SrZrO3/Sr0.5Pb0.5HfO3 heterostructure (substrate: LaScO3(001))
functional: an ML model of a dielectric-dependent hybrid+SOC
remark: this method failed a lab check
valence band offset ΔEv (positive if lower in Sr0.5Pb0.5HfO3): -1.3 eV

hexagonal C5Lu6SeTe4Y4(21-30) surface (No. 187)
functional: ML-r²SCAN
E_vac − EF: 3.4 eV